Estimated by a model fitted to DFT

Formula & Symmetry & System & Theory & Remark & Result \\
\hline
anatase O₂Ti & I4₁/amd & Be_Ti–Sr_Ti & ML-estimated HSE06 hybrid DFT & shallow levels aren't counted & transition level below conduction band (0/-2) 2.3 eV \\
monoclinic HfO₂ & - & Al_Hf–Crᵢ & ML-predicted HSE06 hybrid DFT & shallow levels aren't counted & transition level below conduction band (0/-1) 1.53 eV \\
beta-Ga₂O₃ & C2/m & C_O–Mn_Ga & estimated HSE06 hybrid DFT & shallow levels aren't counted & transition level below conduction band (+2/+1) 1.64 eV \\
MgO & Fm-3m & C on O's site next to Zr on Mg's site & ML-HSE06 hybrid DFT & shallow levels aren't counted & transition level below conduction band (0/-1) 0.43 eV \\
HfO₄Zr & Pc & Ga_Zr–Feᵢ, modeled as an ordered alloy & ML-estimated HSE06 hybrid DFT & shallow levels aren't counted & transition level below conduction band (0/-1) 1.66 eV \\
beta-Si3N4 & P63/m & Nb on Si's site next to interstitial H & ML-predicted HSE06 hybrid DFT & shallow levels aren't counted & transition level below conduction band (+2/0) 3.73 eV \\
wurtzite AlN & P63mc & Fe on Al's site next to Zr on Al's site & estimated HSE06 hybrid DFT & shallow levels aren't counted & transition level below conduction band (0/-1) 0.76 eV \\
h-BN & P6₃/mmc & Br_N–Cd_B & ML-predicted HSE06 hybrid DFT & shallow levels aren't counted & transition level below conduction band (+2/+1) 5.51 eV \\
α-quartz GeO2 & P3121 & N on O's site next to Nb on Ge's site & estimated HSE06 hybrid DFT & shallow levels aren't counted & transition level below conduction band (+2/+1) 4.69 eV \\
zircon (O₄SiZr) & - & C_Zr–Mg_Si & ML-predicted HSE06 hybrid DFT & shallow levels aren't counted & transition level below conduction band (+1/0) 5.73 eV \\
c-Si & - & Au_Si–Sn_Si & surrogate HSE06 hybrid DFT & shallow levels aren't counted & transition level below conduction band (+1/0) 0.88 eV \\
3C-CSi & F4̄3m & As_Si–N_Si & surrogate HSE06 hybrid DFT & shallow levels aren't counted & transition level below conduction band (+1/0) 0.28 eV \\
C & Fd-3m & vanadium (V, which isn't a vacancy) on C's site next to interstitial N & ML-HSE06 hybrid DFT & shallow levels aren't counted & transition level below conduction band (0/-1) 1.16 eV \\
monoclinic O₂Zr & - & Liᵢ–Niᵢ & ML-predicted HSE06 hybrid DFT & shallow levels aren't counted & transition level below conduction band (+2/+1) 2.28 eV \\
zinc-blende InP & F-43m & Ag on In's site next to Mo on In's site & ML-predicted HSE06 hybrid DFT & shallow levels aren't counted & transition level below conduction band (0/-1) 0.46 eV \\
rutile O₂Sn & P4₂/mnm & S_O–Coᵢ & ML-estimated HSE06 hybrid DFT & shallow levels aren't counted & transition level below conduction band (+2/+1) 0.7 eV \\
C-type O₃Y₂ & - & Ge_Y–Sr_Y & ML-HSE06 hybrid DFT & shallow levels aren't counted & transition level below conduction band (-3/-4) 0.03 eV \\
cuprite (Cu₂O) & - & P_Cu–S_O & ML-HSE06 hybrid DFT & shallow levels aren't counted & transition level below conduction band (+2/+1) 1.48 eV \\
hexagonal La₂O₃ & P3̄m1 & C_O–Liᵢ & estimated HSE06 hybrid DFT & shallow levels aren't counted & transition level below conduction band (+7/+5) 2.95 eV \\
tetragonal O₃SrTi & - & Sn_Ti–V_Sr & estimated HSE06 hybrid DFT & shallow levels aren't counted & transition level below conduction band (0/-2) 2.72 eV \\
wurtzite GaN & P63mc & Ta on Ga's site next to Y on Ga's site & surrogate HSE06 hybrid DFT & shallow levels aren't counted & transition level below conduction band (+2/+1) 0.72 eV \\
hafnon (HfO₄Si) & - & B_Hf–Cu_Hf & estimated HSE06 hybrid DFT & shallow levels aren't counted & transition level below conduction band (-4/-6) 0.04 eV \\
theta-Al₂O₃ & C2/m & V_O–Mnᵢ & estimated HSE06 hybrid DFT & shallow levels aren't counted & transition level below conduction band (+5/+4) 6.36 eV \\
bixbyite In₂O₃ & - & Ga_In–Sr_In & ML-estimated HSE06 hybrid DFT & shallow levels aren't counted & transition level below conduction band (0/-1) 1.68 eV \\